Rough figures, taken from calculations and perturbed at random

## 3C-SiC (F-43m), complex of C replacing a Si atom and substitutional O on the C sublattice
approximate HSE06 results
defect-pair binding energy for C_Si(0) + O_C(+1) → C_Si–O_C(+1): 2.45 eV

## HfO2 (Pca21), nitrogen atom occupying an oxygen site next to scandium at a hafnium site
approximate HSE06 results
binding energy of the +3 complex: 1.79 eV

## wurtzite AlN (P63mc), nearest-neighbour pair of an interstitial H atom and a vacancy on the Al sublattice
approximate HSE06 results
remark: v_Al can rearrange into a lower defect
reaction energy gain for v_Al(0) + H_i(+1) → v_Al–H_i(+1): 2.56 eV

## α-quartz SiO2, Mg replacing a Si atom beside B at a Si site
approximate HSE06 results
remark: the host may rearrange around B_Si–Mg_Si(+2)
location of ε(+2/0) above the valence band edge: -0.03 eV

## θ-Al2O3, nearest-neighbour configuration of the F-on-O substitution and one F atom in place of a host O atom
approximate HSE06 results
energy gain upon F_O(-1) + F_O(-1) → F_O–F_O(-2): 1 eV

## cubic Y2O3, Hf on Y's site next to Zr on Y's site
approximate HSE06 results
binding energy when E_F lies at mid-gap: -0.65 eV

## HfSiO4 (I41/amd), Co_i in charge state 0, zircon-type, unpaired electrons: 1
approximate r2SCAN results
activation energy for migration (along [0 0 1]): 0.26 eV

## wurtzite GaN, Fe atom occupying a Ga site paired with an extra, interstitial F atom
approximate HSE06 results
remark: Fe_Ga–F_i(+1) can rearrange into a lower defect; Fe_Ga–F_i can rearrange into a lower defect; F_i can rearrange into a lower defect
binding energy associated with Fe_Ga(0) + F_i(+1) → Fe_Ga–F_i(+1): 0.14 eV